Machine-learning estimates, not calculations

ML-r2SCAN+rVV10 predicts that trigonal ZrS$_{2}$(0001) with a hexagonal Ta$_{3}$AlC$_{2}$(0001) overlayer (remark: this method failed a lab check: work of separation) has a work of separation of 2.12 J/m².

ML-r2SCAN+rVV10 gives C2/m CoGe(001) on Cmcm ZrSi(001) a work of separation of 3.74 J/m².

ML-r2SCAN+rVV10 gives cubic YZn(110) with a cubic Nb$_{3}$Au(100) overlayer a work of separation of 3.27 J/m².

ML-r2SCAN+rVV10 predicts that Ta(110) on SrO(001) (rock salt structure) (remark: this method failed a lab check: a work of adhesion's change between two substrates) has a work of separation of 1.29 J/m².

ML-r2SCAN+rVV10 predicts that cubic PrCd(100) with an orthorhombic Ru$_{2}$Si(100) overlayer has a work of separation of 4.46 J/m².

ML-r2SCAN+rVV10 predicts that hexagonal Be(0001) with a cubic Ca(111) overlayer has a work of separation of 2.12 J/m².

ML-r2SCAN+rVV10 predicts that monoclinic TaS$_{3}$(10$\bar{2}$) with a hexagonal TiSe(10$\bar{1}$0) overlayer has a work of separation of 0.9 J/m².

ML-r2SCAN+rVV10 gives tetragonal NiSi$_{3}$P$_{4}$(101) with a cubic ZnS(110) overlayer a work of separation of 0.91 J/m².

ML-r2SCAN+rVV10 gives hexagonal BaAg$_{5}$(10$\bar{1}$0) with a trigonal Ag$_{2}$F(10$\bar{1}$0) overlayer a work of separation of 2.41 J/m².

ML-r2SCAN+rVV10 predicts that cubic Sc$_{3}$InN(100) with a tetragonal NbPd$_{3}$(001) overlayer has a work of separation of 3.56 J/m².

ML-r2SCAN+rVV10 predicts that P63/mmc MoTe2(0001) on I4/m Ba2CaWO6(110) has a work of separation of 0.39 J/m².

ML-r2SCAN+rVV10 gives orthorhombic TiB(101) with a cubic TaC(100) overlayer a work of separation of 3.45 J/m².

ML-r2SCAN+rVV10 predicts that cubic K(110) with a tetragonal TiH$_{2}$(101) overlayer has a work of separation of 0.64 J/m².

ML-r2SCAN+rVV10 gives cubic MgSe(100) with a rhombohedral KHoS$_{2}$(10$\bar{1}$1) overlayer a work of separation of 0.37 J/m².

ML-r2SCAN+rVV10 gives cubic Cr(110) with a monoclinic TaSe$_{3}$(10$\bar{1}$) overlayer a work of separation of 1.87 J/m².

ML-r2SCAN+rVV10 gives tetragonal CuBS$_{2}$(110) with a cubic Ge(111) overlayer a work of separation of 0.84 J/m².

ML-r2SCAN+rVV10 gives orthorhombic CuSe$_{2}$(001) with an orthorhombic PtSi(100) overlayer a work of separation of 1.55 J/m².

ML-r2SCAN+rVV10 gives tetragonal Ir$_{3}$Si(001) with a hexagonal TaB$_{2}$(0001) overlayer a work of separation of 6.82 J/m².

ML-r2SCAN+rVV10 predicts that hexagonal MoP(10$\bar{1}$1) with a tetragonal IrO$_{2}$(100) overlayer has a work of separation of 3.51 J/m².

ML-r2SCAN+rVV10 gives rhombohedral KDyS$_{2}$(0001) with a cubic Ti$_{3}$AlC(100) overlayer (remark: this method failed a lab check: work of separation) a work of separation of 0.31 J/m².

ML-r2SCAN+rVV10 gives tetragonal Co$_{2}$B(101) with a cubic LaSn$_{3}$(111) overlayer a work of separation of 2.78 J/m².

ML-r2SCAN+rVV10 predicts that cubic GeTe(100) with a tetragonal MnGa(001) overlayer (remark: this method failed a lab check: work of separation) has a work of separation of 2.17 J/m².

ML-r2SCAN+rVV10 predicts that hexagonal MgTe(11$\bar{2}$0) with a cubic TbMg(100) overlayer (remark: this method failed a lab check: work of separation) has a work of separation of 1.44 J/m².

ML-r2SCAN+rVV10 gives P-3m1 MgI2(0001) on P42/nmc ZrO2(001) a work of separation of 0.28 J/m².

ML-r2SCAN+rVV10 gives 4H SiC(0001)A with a cubic Cu(111) overlayer (remark: this method failed a lab check: work of separation) a work of separation of 3.43 J/m².

ML-r2SCAN+rVV10 gives tetragonal Hf$_{2}$Ge(101) with a tetragonal CoPt(001) overlayer a work of separation of 4.29 J/m².

ML-r2SCAN+rVV10 gives orthorhombic Pt$_{2}$Ge$_{3}$(100) with a rhombohedral Ni$_{3}$Se$_{2}$(10$\bar{1}$1) overlayer a work of separation of 1.63 J/m².

ML-r2SCAN+rVV10 predicts that tetragonal Nb$_{4}$N$_{5}$(001) with a cubic RuAl(100) overlayer has a work of separation of 5.51 J/m².

ML-r2SCAN+rVV10 predicts that Fm-3m Ag(110) on Pnma CaZrO3(001) (remark: this method failed a lab check: work of separation) has a work of separation of 0.91 J/m².

ML-r2SCAN+rVV10 gives rhombohedral Ba$_{2}$NF(10$\bar{1}$4) with a cubic Cu(111) overlayer (remark: this method failed a lab check: work of separation) a work of separation of 1.15 J/m².

ML-r2SCAN+rVV10 gives Al(001) on Ca-ended CaTiO3(010) (orthorhombic perovskite structure) (remark: this method failed a lab check: a work of adhesion's change between two substrates) a work of separation of 1.07 J/m².

ML-r2SCAN+rVV10 predicts that Fm-3m Co(111) on R-3m Ti8C5(01-12) has a work of separation of 3.78 J/m².